Machine-learning estimates, not calculations

{"formula": "film of hexagonal close-packed osmium(10-11) on t-ZrO2(001)", "xc": "ML-predicted r²SCAN+rVV10", "remark": "this method failed a lab check: work of separation", "work per unit area to separate the interface into two free surfaces [J m-2]": 1.92}
{"formula": "film of orthorhombic perovskite barium titanate (010) on hexagonal calcium monophosphide (10-10)", "xc": "ML-predicted r²SCAN+rVV10", "work per unit area to separate the interface into two free surfaces [J m-2]": 1.28}
{"formula": "I4/mmm TiGa3(101) on Pm-3m VIr3(100)", "xc": "ML-predicted r²SCAN+rVV10", "work per unit area to separate the interface into two free surfaces [J m-2]": 4.68}
{"formula": "Fdd2 Y3Ge5(001) on I-42d CuInTe2(001)", "xc": "ML-predicted r²SCAN+rVV10", "remark": "this method failed a lab check: work of separation", "work per unit area to separate the interface into two free surfaces [J m-2]": 1.33}
{"formula": "film of Cu3Au-type VIr3(100) on hexagonal chromium antimonide (10-10)", "xc": "ML-predicted r²SCAN+rVV10", "work per unit area to separate the interface into two free surfaces [J m-2]": 3.77}
{"formula": "Pm-3m NbO(100) on Fd-3m ZnRh2O4(100)", "xc": "ML-predicted r²SCAN+rVV10", "remark": "this method failed a lab check: work of separation", "work per unit area to separate the interface into two free surfaces [J m-2]": 4.5}
{"formula": "film of β-Co(110) on orthorhombic thorium diselenide (101)", "xc": "ML-predicted r²SCAN+rVV10", "remark": "this method failed a lab check: work of separation", "work per unit area to separate the interface into two free surfaces [J m-2]": 1.98}
{"formula": "film of monoclinic hafnium tritelluride (001) on tetragonal niobium phosphide (001)", "xc": "ML-predicted r²SCAN+rVV10", "work per unit area to separate the interface into two free surfaces [J m-2]": 2.52}